Machine-learning estimates, not calculations

## TaAs2(20-1) [C2/m] on BaAu2O4(110) [I41/a]
ML-r2SCAN+rVV10 results
remark: this method failed a lab check: work of separation
separation work: 1.61 J/m2

## CaSnF6(01-12) [R-3] on Bi2Al4O9(010) [Pbam]
ML-r2SCAN+rVV10 results
separation work: 0.22 J/m2

## AuSn4(010) [Ccce] on MgAg(100) [Pm-3m]
ML-r2SCAN+rVV10 results
separation work: 1.46 J/m2

## OsSi(100) [P213] on AgI(100) [F-43m]
ML-r2SCAN+rVV10 results
separation work: 1.51 J/m2

## TmNiSb(110) [F-43m] on Si(110) [Fd-3m]
ML-r2SCAN+rVV10 results
separation work: 2.27 J/m2

## NbSi2(0001) [P6222] on Ni3Si(110) [Pm-3m]
ML-r2SCAN+rVV10 results
separation work: 4.93 J/m2

## PtGe2(010) [Pnnm] on GaAs(110) [F-43m]
ML-r2SCAN+rVV10 results
remark: this method failed a lab check: work of separation
separation work: 1.46 J/m2

## Cmcm HfTe5(010) on P63/mmc TaS2(0001)
ML-r2SCAN+rVV10 results
separation work: 0.27 J/m2

## HoMg(100) [Pm-3m] on Co(110) [Fm-3m]
ML-r2SCAN+rVV10 results
separation work: 3.39 J/m2

## Sr(10-11) [P63/mmc] on CaMg2As2(10-11) [P-3m1]
ML-r2SCAN+rVV10 results
remark: this method failed a lab check: work of separation
separation work: 1.07 J/m2

## TaN(100) [Fm-3m] on Ba2PCl(10-14) [R-3m]
ML-r2SCAN+rVV10 results
remark: this method failed a lab check: work of separation
separation work: 0.92 J/m2

## PtCoO2(0001) [R-3m] on LuPd(110) [Pm-3m]
ML-r2SCAN+rVV10 results
separation work: 5.28 J/m2